compound & symmetry & theory & modulus of rigidity [GPa] \\
\hline
Mg3ZnSe4 & P-43m & ML-r2SCAN+D4 & 19 \\